K<sub>7</sub>Nd<sub>2</sub>Cu<sub>7</sub>Ge<sub>3</sub>S<sub>16</sub> in Cmcm by ML-r²SCAN -> m*<sub>DOS</sub>,h 4 m0